## AuHf2Ir2 (P4/mbm)
ML-r2SCAN+rVV10 results
shear modulus: 70 GPa

## InLaSSe2 (Aem2), one indium and one lanthanum atom with their lattice sites swapped, charge: 0
ML-r2SCAN meta-GGA results
energy to exchange two nearby atoms: 1.9 eV

## SiO2/HfO2 (amorphous, oxide dipole layer with Tl/Zr = 75/25)
ML-r2SCAN meta-GGA results
remark: a learned potential made the glass; this method failed a lab check; the HfO2 is largely crystalline
threshold shift: -0.98 V

## monolayer SnSe2 on Sb(01-12)
ML-r2SCAN+rVV10 results
unrelaxed work of separation: 0.4 J/m²

## InTe2Y (I-42d)
ML-HSE06 hybrid DFT results
estimated band gap: 1.3 eV

## amorphous Se0.76Si0.16Ge0.08
ML-r2SCAN+D3 results
remark: a learned potential made the glass
estimated gap without tail states: 1.9 eV

## Li2NbO6P (P-1), one niobium and one phosphorus atom with their lattice sites swapped, charge: 0
ML-r2SCAN meta-GGA results
energy to exchange two nearby atoms: 1.9 eV

## SrZnF4(001)/Ba2ZnO3(001)
ML-r2SCAN+rVV10 results
remark: this method failed a lab check
work of separation: 1.1 J/m²

## NaClF4 (I4/mcm), (100) surface
ML-r2SCAN+rVV10 results
ionization energy: 8.2 eV

## amorphous silicon aluminum scandium oxynitride (Si0.61Al0.29Sc0.1O0.921N0.589)
ML-r2SCAN meta-GGA results
remark: a learned potential made the glass
formation energy: -2.3 eV/atom

## O9Te3Y4 (R3)
ML-HSE06 hybrid DFT results
estimated band gap: 2.1 eV

## MgS (F-43m), N on S's site
ML-DD-RSH-CAM results
remark: further charges may be stable
transition level above valence band (0/-1): 2.1 eV

## SrAg2SiS4 (I222), I on S's site
ML-DD-RSH-CAM results
remark: further charges may be stable
transition level above valence band (+1/0): 1.7 eV

## CrRh7 (Fm-3m)
ML-r2SCAN meta-GGA results
bulk modulus: 259 GPa

## Lu2TeS2 (R-3m)
ML-r2SCAN meta-GGA results
static dielectric constant: 14

## GeLaMg2SiY (P-4m2)
ML-r2SCAN meta-GGA results
estimated band gap: 0.0 eV